Estimated by a model fitted to DFT

According to estimated r2SCAN+rVV10, a film of barium zirconate (100) on selenium(10-10) has an interfacial work of separation of 0.52 J/m^2. At the estimated r2SCAN+rVV10 level, a film of palladium(110) on LaCu2(0001) shows an interfacial work of separation of 4.2 J/m^2. According to estimated r2SCAN+rVV10, a film of SrMg(100) on AlInP2(001) [zincblende (100)] (remark: this method failed a lab check: work of separation) has an interfacial work of separation of 1.82 J/m^2. At the estimated r2SCAN+rVV10 level, a film of cadmium tin phosphide (110) on rubidium germanium iodide (110) shows an interfacial work of separation of 0.29 J/m^2. According to estimated r2SCAN+rVV10, Fm-3m ZrB12(110) on Fm-3m CoSi2(110) has an interfacial work of separation of 3.97 J/m^2. According to estimated r2SCAN+rVV10, a film of rubidium hexachloroplumbate (110) on lithium selenide (110) has an interfacial work of separation of 0.7 J/m^2. According to estimated r2SCAN+rVV10, a film of zirconium(0001) on rhombohedral germanium telluride (11-20) (remark: this method failed a lab check: work of separation) has an interfacial work of separation of 2.58 J/m^2. According to estimated r2SCAN+rVV10, a film of Pd3Sn(111) on Ti2AlC(0001) has an interfacial work of separation of 4.24 J/m^2. According to estimated r2SCAN+rVV10, a film of Zr5Ge3(0001) on gold(111) has an interfacial work of separation of 3.38 J/m^2. At the estimated r2SCAN+rVV10 level, Ag(111) on NiGe(210) (MnP structure) (remark: this method has passed no lab check, and failed one on pairs that react) shows an interfacial work of separation of 1.88 J/m^2. According to estimated r2SCAN+rVV10, a film of sodium lutetium sulfide (10-14) on InGaP2(112) [zincblende (110)] has an interfacial work of separation of 0.64 J/m^2. At the estimated r2SCAN+rVV10 level, a film of cubic boron nitride (110) on calcium pyrotantalate (100) shows an interfacial work of separation of 1.29 J/m^2. According to estimated r2SCAN+rVV10, P21/m TaSe3(001) on Pnma La2TiO5(100) (remark: this method failed a lab check: work of separation) has an interfacial work of separation of 0.67 J/m^2. According to estimated r2SCAN+rVV10, a film of TmIn3(111) on nickel antimonide (10-10) has an interfacial work of separation of 1.44 J/m^2. At the estimated r2SCAN+rVV10 level, a film of nickel nitride (10-11) on scandium monosilicide (111) shows an interfacial work of separation of 3.59 J/m^2. According to estimated r2SCAN+rVV10, a film of sodium selenide (111) on lanthanum oxyfluoride (100) has an interfacial work of separation of 0.81 J/m^2.